# Approximate values from a learned model for possibly hypothetical materials

When cubic BaSnO3(110) with a cubic Si(110) overlayer, fit 2 is calculated with ML-r²SCAN+rVV10, the interface dipole is 0.7 eV.

When Tl9As4AuS10 (P-1) (at 300 K) is calculated with ML-DFT (r2SCAN), the isochoric heat capacity is 1.4 MJ/(m³ K).